compound, space group, system, method, E_surf [J/m2]
tetragonal Y4ScRh5, P4/mmm, (001) surface plane, ML-r²SCAN, 1.68
Zr3Au, Pm-3n, (211) surface, ML-r²SCAN, 1.85
monoclinic silica, C2/m, (001) surface plane, ML-r²SCAN, 1.13
Sc12Fe6Sn, Im-3, (100) surface, ML-r²SCAN, 1.34
rhombohedral CaGa2O(BO3)2, R-3c, (10-11) surface plane, ML-r²SCAN, 0.95
monoclinic Gd5Pt3, C2/c, (10-1) surface plane, ML-r²SCAN, 1.01
monoclinic BaSiAgRuRh2, Pc, (010) surface plane, ML-r²SCAN, 1.14
AlZr3N2, P63/mmc, (10-11) surface, ML-GGA-PBEsol, 1.94
trigonal AuIn2Sn, P-3m1, (0001) surface plane, ML-r²SCAN, 0.49
triclinic YNi5WNO9F6, P-1, (10-1) surface plane, ML-r2SCAN+rVV10, 0.77
FAs2, P21/c, (11-2) surface, ML-r²SCAN, 0.17
rhombohedral cadmium titanate, R-3, (10-17) surface plane, ML-r²SCAN, 0.92